face-centered cubic gold, single yttrium impurity atom | ML-r²SCAN | solution energy referenced to the solute's elemental chemical potential -2.72 eV
a-Al32.3Mg7Y2.1O58.6 | ML-r²SCAN (remark: a learned potential made the glass) | predicted bandgap with tail states 4.00 eV
Te2S4 (P-1), (010) surface | ML-r2SCAN+rVV10 | IP 5.65 eV
Ta2Se–1L-α-In2Se3 (octahedral In down) interface | ML-r2SCAN+rVV10 | Wad (unrelaxed) 0.41 J m-2
BeGaAsTe (C2/m) | ML-r2SCAN+rVV10, averaged at 300 K | direction-averaged hole mass 0.38 mₑ
Sc4Hf4Ge7Se21 (P3) | ML-HSE06 | static dielectric constant 21.3
Pb9CuSn8CoZr9 (I-4m2, #119) | ML-r²SCAN | predicted band gap Eg 0.00 eV
film of GdSi2 on InAlAs2(001) | ML-r2SCAN with HSE06 band edges (remark: this method failed a lab check; 4f levels left out) | barrier height ΦBn 0.42 eV
Li4HgP2 (Cc) | ML-r2SCAN and r2SCAN+rVV10 | electronic contribution to the dielectric constant 8.6
AlxGa1−xAs (x = 0.1875)/InxGa1−xP (x = 0.4375) interface, pseudomorphic on GaAs(001) | ML-HSE06 with spin–orbit coupling (remark: this method failed a lab check) | valence band discontinuity ΔEv (positive if higher in the first layer) 0.36 eV
film of C2/c LaNbO4(110) on Pnnm FeAs2(010) | ML-r2SCAN+rVV10 with HSE06 band edges | valence band discontinuity ΔEv (positive if higher in the film) -0.77 eV
Re2Ru3Rh2Ir5 (Amm2) | ML-r²SCAN | modulus of elasticity in shear 222 GPa